Machine-learning estimates (not calculations):

[ML-DFT-r2SCAN] (Tm,Sc)O_x-inserted amorphous SiO2/HfO2 (inserted cations: 50% Tm, 50% Sc) (remark: a learned potential made the glass; this method failed a lab check; the HfO2 is largely crystalline): Vth change = -0.19 V
[ML-DFT-r2SCAN] amorphous SiO2/HfO2 with an oxide layer of 50% Pb and 50% Zr (remark: a learned potential made the glass; this method failed a lab check; the HfO2 is largely crystalline): Vth change = -0.53 V
[ML-DFT-r2SCAN] amorphous SiO2/HfO2 with an oxide layer of 50% Lu and 50% Zr (remark: a learned potential made the glass; this method failed a lab check; the HfO2 is largely crystalline): Vth change = -0.14 V
[ML-DFT-r2SCAN] (V,Po)O_x-inserted amorphous SiO2/HfO2 (inserted cations: 75% V, 25% Po) (remark: a learned potential made the glass; this method failed a lab check; the HfO2 is largely crystalline): Vth change = -0.60 V
[ML-DFT-r2SCAN] (Ta,V)O_x-inserted amorphous SiO2/HfO2 (inserted cations: 75% Ta, 25% V) (remark: a learned potential made the glass; this method failed a lab check; the HfO2 is largely crystalline): Vth change = -0.29 V
[ML-DFT-r2SCAN] (In,Nb)O_x-inserted amorphous SiO2/HfO2 (inserted cations: 50% In, 50% Nb) (remark: a learned potential made the glass; this method failed a lab check; the HfO2 is largely crystalline): Vth change = -0.14 V
[ML-DFT-r2SCAN] (Mg,Li)O_x-inserted amorphous SiO2/HfO2 (inserted cations: 75% Mg, 25% Li) (remark: a learned potential made the glass; this method failed a lab check; the HfO2 is largely crystalline): Vth change = -0.53 V
[ML-DFT-r2SCAN] (C,Ti)O_x-inserted amorphous SiO2/HfO2 (inserted cations: 50% C, 50% Ti) (remark: a learned potential made the glass; this method failed a lab check; the HfO2 is largely crystalline): Vth change = -0.27 V
[ML-DFT-r2SCAN] amorphous SiO2/HfO2 with an oxide layer of 75% Ge and 25% Pm (remark: a learned potential made the glass; this method failed a lab check; the HfO2 is largely crystalline): Vth change = -0.18 V
[ML-DFT-r2SCAN] amorphous SiO2/HfO2 gate stack with TeO_x dipole layer (remark: a learned potential made the glass; this method failed a lab check; the HfO2 is largely crystalline): Vth change = -0.91 V
[ML-DFT-r2SCAN] amorphous SiO2/HfO2 gate stack with PaO_x dipole layer (remark: a learned potential made the glass; this method failed a lab check; the HfO2 is largely crystalline): Vth change = -0.21 V
[ML-DFT-r2SCAN] (Ga,La)O_x-inserted amorphous SiO2/HfO2 (inserted cations: 75% Ga, 25% La) (remark: a learned potential made the glass; this method failed a lab check; the HfO2 is largely crystalline): Vth change = -0.15 V
[ML-DFT-r2SCAN] amorphous SiO2/HfO2 interface with 3.6×10¹⁴ nitrogen atoms per cm² added as an oxide layer (remark: a learned potential made the glass; this method failed a lab check; the HfO2 is largely crystalline): Vth change = -0.93 V
[ML-DFT-r2SCAN] (Th,Mo)O_x-inserted amorphous SiO2/HfO2 (inserted cations: 50% Th, 50% Mo) (remark: a learned potential made the glass; this method failed a lab check; the HfO2 is largely crystalline): Vth change = -0.28 V
[ML-DFT-r2SCAN] (Al,Sm)O_x-inserted amorphous SiO2/HfO2 (inserted cations: 50% Al, 50% Sm) (remark: a learned potential made the glass; this method failed a lab check; the HfO2 is largely crystalline): Vth change = -0.25 V
[ML-DFT-r2SCAN] amorphous SiO2/HfO2 with an oxide layer of 50% Ce and 50% Tm (remark: a learned potential made the glass; this method failed a lab check; the HfO2 is largely crystalline): Vth change = -0.38 V
[ML-DFT-r2SCAN] amorphous SiO2/HfO2 with an oxide layer of Si (remark: a learned potential made the glass; this method failed a lab check; the HfO2 is largely crystalline): Vth change = -0.11 V
[ML-DFT-r2SCAN] (La,Hg)O_x-inserted amorphous SiO2/HfO2 (inserted cations: 75% La, 25% Hg) (remark: a learned potential made the glass; this method failed a lab check; the HfO2 is largely crystalline): Vth change = -0.78 V
[ML-DFT-r2SCAN] amorphous SiO2/HfO2 with an oxide layer of 75% Ba and 25% Ta (remark: a learned potential made the glass; this method failed a lab check; the HfO2 is largely crystalline): Vth change = -1.12 V
[ML-DFT-r2SCAN] (La,Zr)O_x-inserted amorphous SiO2/HfO2 (inserted cations: 50% La, 50% Zr) (remark: a learned potential made the glass; this method failed a lab check; the HfO2 is largely crystalline): Vth change = -0.40 V
[ML-DFT-r2SCAN] (C,Nb)O_x-inserted amorphous SiO2/HfO2 (inserted cations: 50% C, 50% Nb) (remark: a learned potential made the glass; this method failed a lab check; the HfO2 is largely crystalline): Vth change = -0.35 V
[ML-DFT-r2SCAN] amorphous SiO2/HfO2 interface with 3.6×10¹⁴ zirconium atoms per cm² added as an oxide layer (remark: a learned potential made the glass; this method failed a lab check; the HfO2 is largely crystalline): Vth change = -0.09 V
[ML-DFT-r2SCAN] amorphous SiO2/HfO2 with an oxide layer of 75% Lu and 25% Ga (remark: a learned potential made the glass; this method failed a lab check; the HfO2 is largely crystalline): Vth change = -0.17 V
[ML-DFT-r2SCAN] (Ba,In)O_x-inserted amorphous SiO2/HfO2 (inserted cations: 75% Ba, 25% In) (remark: a learned potential made the glass; this method failed a lab check; the HfO2 is largely crystalline): Vth change = -1.15 V
[ML-DFT-r2SCAN] (Ho,Gd)O_x-inserted amorphous SiO2/HfO2 (inserted cations: 75% Ho, 25% Gd) (remark: a learned potential made the glass; this method failed a lab check; the HfO2 is largely crystalline): Vth change = -0.37 V
[ML-DFT-r2SCAN] (Sn,Ta)O_x-inserted amorphous SiO2/HfO2 (inserted cations: 75% Sn, 25% Ta) (remark: a learned potential made the glass; this method failed a lab check; the HfO2 is largely crystalline): Vth change = -0.09 V
[ML-DFT-r2SCAN] amorphous SiO2/HfO2 with an oxide layer of Rb (remark: a learned potential made the glass; this method failed a lab check; the HfO2 is largely crystalline): Vth change = -2.19 V
[ML-DFT-r2SCAN] amorphous SiO2/HfO2 with an oxide layer of 75% Mo and 25% Ga (remark: a learned potential made the glass; this method failed a lab check; the HfO2 is largely crystalline): Vth change = -0.11 V
[ML-DFT-r2SCAN] (Rb,Ta)O_x-inserted amorphous SiO2/HfO2 (inserted cations: 50% Rb, 50% Ta) (remark: a learned potential made the glass; this method failed a lab check; the HfO2 is largely crystalline): Vth change = -1.18 V
[ML-DFT-r2SCAN] amorphous SiO2/HfO2 with an oxide layer of 50% Li and 50% Mg (remark: a learned potential made the glass; this method failed a lab check; the HfO2 is largely crystalline): Vth change = -0.66 V
[ML-DFT-r2SCAN] (Ce,Sr)O_x-inserted amorphous SiO2/HfO2 (inserted cations: 75% Ce, 25% Sr) (remark: a learned potential made the glass; this method failed a lab check; the HfO2 is largely crystalline): Vth change = -0.59 V
[ML-DFT-r2SCAN] amorphous SiO2/HfO2 interface with 10.9×10¹⁴ zirconium atoms per cm² added as an oxide layer (remark: a learned potential made the glass; this method failed a lab check; the HfO2 is largely crystalline): Vth change = -0.09 V